These calculated values have been blurred a little, so none is exact.

In this work, the pair binding energy for neutral defects (energy cost of separating the pair) for a missing O atom neighboring a missing O atom (VO–VO) in cuprite Cu2O at the approximate HSE level is 0.18 eV.
[approximate r²SCAN] The (0 0 1) in-plane migration barrier for diffusion of Y-site Sn via Y vacancies in FOY (R-3m, #166, rhombohedral, q=-2) is 4.11 eV.
Approximate r²SCAN energy change on moving the impurity from bulk silicon to the interface for magnesium substituted for germanium or silicon at the interface of Si0.75Ge0.25 grown on Si(001) (1.69×10¹⁴ per cm²) (remark: the alloy is an ordered stand-in): about -0.28 eV.
Result for the As dopant occupying Si site 2 in plane 2 of an amorphous Co0.50Si0.50 contact to Si (1 Co and 4 Si nearest neighbors, sample 1), approximate HSE06+SOC level, segregation energy with respect to a bulk site: about -0.62 eV.
Note on F-43m NiMnSb(110) on Fm-3m Co2MnGe(110): ideal work of separation (W_sep) with approximate r2SCAN+rVV10 is 3.6 J/m2.
For S for Ge in plane 2 (site 5, with 4 Si as neighbours) at a contact of amorphous Ti0.50(Si,Ge)0.50 on Si0.5Ge0.5, wide sample 1, approximate r2SCAN (VASP, relaxed) gives the segregation energy with respect to a bulk site as about -1.62 eV.
According to approximate r²SCAN, the minimum energy found with respect to the nearest pair for charge 0 and defect–defect distance 4.28 Å for F on O's site next to Zn on In's site in bixbyite In2O3 (Ia-3) equals 0.4 eV.
The short answer is that the approximate r²SCAN energy change on moving the impurity from bulk silicon to the interface for Mg in place of Ge or Si at the interface of Si0.75Ge0.25 on Si(001) (0.84×10¹⁴ per cm²) (remark: the alloy is an ordered stand-in) is about -0.31 eV.
Note on Te in place of Ge or Si at the interface of Ge on Si(001) (1.69×10¹⁴ per cm²): energy change on moving the impurity from bulk silicon to the interface with approximate HSE is about 0.01 eV.
The approximate r2SCAN with hybrid band edges functional places the valence band offset of MoS2 with respect to Hf0.6Ti0.4O1.45N0.36 for Hf0.6Ti0.4O1.45N0.36 on ML MoS2 (remark: a learned potential made the glass; this method failed its lab check) at about 0.95 eV.
Evaluating the valence band offset of In0.5Al0.5As with respect to InP for the In0.5Al0.5As/InP(001) interface with approximate HSE gives about 0.20 eV.
Approximate r²SCAN puts the metastable (2+/+) double donor level above the valence band for a substitutional N impurity at the O site neighboring a substitutional N impurity at the O site (NO–NO) in β-Ga2O3 (C2/m, #12) at 1.25 eV.
Going by approximate HSE, the pair binding energy for neutral defects (energy cost of separating the pair) for Ag on Cd's site next to P on Te's site in zinc-blende CdTe (F-43m) (remark: the host may rearrange around Ag_Cd–P_Te(0)) should be 0.4 eV.
